Crystal & Symmetry & Case & Functional & Remark & E$_{vac}$ − E$_{VBM}$ [eV] \\
\hline
PbTiO3 & Cc & (101) surface, from the bulk band edges & ML-r²SCAN & - & 6.0 \\
SnNb$_{2}$O$_{7}$ & Pnma & (001) surface plane, from the bulk band edges & ML-HSE & - & 8.8 \\
CaPb2O5 & P-1 & (1-11) surface, from the bulk band edges & ML-r²SCAN & - & 6.7 \\
Cs2MgSnSe4 & I-42m & (110) surface, from the bulk band edges & ML-HSE & - & 4.0 \\
MgF2 & P42/mnm & (110) surface, from the bulk band edges & ML-r²SCAN & - & 10.2 \\
Zn$_{3}$Ga$_{10}$GeO$_{20}$ & C2/m & (010) surface plane, from the bulk band edges & ML-HSE & - & 7.9 \\
Sr$_{2}$YbNbO$_{6}$ & P2$_{1}$/c & (010) surface plane, from the bulk band edges & ML-r²SCAN & - & 5.9 \\
Al$_{2}$SnGeS$_{7}$ & Imm2 & (010) surface plane, from the bulk band edges & ML-r²SCAN+rVV10 & - & 6.8 \\
Ba3Al3N5 & P-1 & (021) surface, from the bulk band edges & ML-HSE & - & 2.3 \\
B6O3N4 & Fdd2 & (010) surface, from the bulk band edges & ML-HSE & - & 7.4 \\
LiSe & Pnnm & (100) surface plane, from the bulk band edges & ML-HSE & - & 5.5 \\
Bi$_{4}$(P$_{2}$S$_{6}$)$_{3}$ & P2$_{1}$/c & (010) surface plane, from the bulk band edges & ML-HSE & - & 6.7 \\
CsTmMgTe$_{3}$ & Cmcm & (010) surface plane, from the bulk band edges & ML-HSE & 4f levels left out & 3.2 \\
BeGa2GeN4 & I-4 & (101) surface, from the bulk band edges & ML-r²SCAN & - & 6.4 \\
KCrP$_{2}$S$_{6}$ & P2/c & (010) surface plane, from the bulk band edges & ML-r²SCAN+rVV10 & - & 5.8 \\
C$_{5}$H$_{6}$N$_{3}$LuO$_{7}$ & P2$_{1}$/m & (001) surface plane, from the bulk band edges & ML-HSE & - & 7.8 \\
Lu2GaAg6B3O12 & P-1 & (010) surface, from the bulk band edges & ML-HSE & - & 6.3 \\
SSb2O6 & Ima2 & (211) surface, from the bulk band edges & ML-HSE & - & 7.5 \\
barium metatantalate & Pbam & (021) surface plane, from the bulk band edges & ML-r²SCAN & - & 6.2 \\
Na$_{2}$Ca$_{3}$I$_{8}$ & C2/m & (31$\bar{1}$) surface plane, from the bulk band edges & ML-HSE & - & 7.0 \\
AgCrTiS$_{4}$ & Cm & (001) surface plane, from the bulk band edges & ML-HSE & - & 4.7 \\
Be2SnO4 & P63/m & (10-10) surface, from the bulk band edges & ML-HSE & - & 8.1 \\
SrLu$_{16}$Zn$_{7}$O$_{32}$ & P2$_{1}$/c & (010) surface plane, from the bulk band edges & ML-HSE & - & 6.3 \\
CsAsS$_{2}$ & P2$_{1}$/c & (010) surface plane, from the bulk band edges & ML-HSE & - & 4.9 \\
ZnCo$_{4}$O$_{5}$ & C2/m & (001) surface plane, from the bulk band edges & ML-HSE & - & 5.4 \\
AlAsS$_{3}$ & Pnma & (121) surface plane, from the bulk band edges & ML-r²SCAN+rVV10 & - & 6.2 \\
Tl$_{4}$In$_{8}$Sn$_{3}$Te$_{19}$ & C2 & (20$\bar{3}$) surface plane, from the bulk band edges & ML-r²SCAN+rVV10 & - & 5.2 \\
barium aluminum oxide & P$\bar{3}$1m & (2$\bar{1}$$\bar{1}$4) surface plane, from the bulk band edges & ML-HSE & - & 7.3 \\
C$_{4}$H$_{4}$Ag$_{2}$O$_{4}$S & P2$_{1}$/c & (011) surface plane, from the bulk band edges & ML-r²SCAN & - & 5.6 \\
Ca$_{2}$MgS$_{3}$ & C2/m & (111) surface plane, from the bulk band edges & ML-HSE & - & 5.6 \\
Ra2LaCu2TaO8 & P4/mmm & (103) surface, from the bulk band edges & ML-HSE & - & 5.8 \\
DyFeO3 & Pnma & (001) surface, from the bulk band edges & ML-r²SCAN & 4f levels left out & 5.5 \\